Estimates only: a machine-learned model predicted what each named method would give, and no value below is a calculation or measurement. Some random noise has been added.

Estimated r2SCAN puts the work of adhesion (energy per area to part the interface into relaxed surfaces, leaving the impurity where the energy is lower) for Ru(0001) on δ-MoN-type MoN(10-10) with 11.4 C atoms per square nanometre where the two meet (remark: not checked against measurements) at 2.28 J/m2.
With exchange and correlation described by estimated r2SCAN+rVV10, the relaxed work of adhesion for a film of Co(0001) on Ti-ended PbTiO3(100) (tetragonal perovskite structure) with 12.2 atoms of P per square nanometre at the interface (remark: this method failed a lab check: a work of adhesion's change between two substrates) is about 0.40 J/m².
Method: estimated r2SCAN+rVV10; property: work of separation; structure: the Sb(0001)/ZnO(10-10) (wurtzite structure) interface with 1.1e15 Cr atoms per square centimetre (remark: this method failed a lab check: a work of adhesion's change between two substrates); value: about 1.7 J/m2.
Turning to In(101) in contact with Mo-ended CuAl2-type Mo2B(001) across an interface containing Cl at 5.4 atoms per nm² (remark: this method has passed no lab check, and failed one on pairs that react), the estimated r2SCAN+rVV10 interfacial work of separation (both surfaces relaxed, impurity retained by the one that binds it more strongly) amounts to about 0.9 J/m².
